{"compound": "PtTe2/CdZnTe2(001)", "method": "ML-r2SCAN with HSE06 band edges", "remark": "this method failed a lab check", "electron injection barrier [eV]": 1.08}
{"compound": "Sr5Si3/Cd2SeTe(110)", "method": "ML-r2SCAN with HSE06 band edges", "remark": "this method failed a lab check", "electron injection barrier [eV]": -0.26}
{"compound": "NiSi/AlN(10-10)", "method": "ML-r2SCAN with HSE06 band edges", "remark": "this method failed a lab check", "electron injection barrier [eV]": 2.53}
{"compound": "Nb3Ga/GaN(10-10)", "method": "ML-r2SCAN with HSE06 band edges", "remark": "this method failed a lab check", "electron injection barrier [eV]": 0.88}
{"compound": "LaZn4/InGaP2(001)", "method": "ML-r2SCAN with HSE06 band edges", "remark": "this method failed a lab check", "electron injection barrier [eV]": 0.57}
{"compound": "Ti2Ga3/GaN(10-10)", "method": "ML-r2SCAN with HSE06 band edges", "remark": "this method failed a lab check", "electron injection barrier [eV]": 0.65}
{"compound": "Er5Ga3/3C-SiC(001)", "method": "ML-r2SCAN with HSE06 band edges", "remark": "this method failed a lab check; 4f levels left out", "electron injection barrier [eV]": 0.37}
{"compound": "MgIr2/Ge(001)", "method": "ML-r2SCAN with HSE06 band edges", "remark": "this method failed a lab check", "electron injection barrier [eV]": 0.54}
{"compound": "PdTe/GaAs(001)", "method": "ML-r2SCAN with HSE06 band edges", "remark": "this method failed a lab check", "electron injection barrier [eV]": 0.89}
{"compound": "BaSi/N-terminated diamond(001)", "method": "ML-r2SCAN with HSE06 band edges", "remark": "this method failed a lab check", "electron injection barrier [eV]": 3.13}
{"compound": "Nb3Te/AlN(10-10)", "method": "ML-r2SCAN with HSE06 band edges", "remark": "this method failed a lab check", "electron injection barrier [eV]": 2.54}
{"compound": "ScNi2Ga/H-terminated diamond(001)", "method": "ML-r2SCAN with HSE06 band edges", "remark": "this method failed a lab check", "electron injection barrier [eV]": 4.53}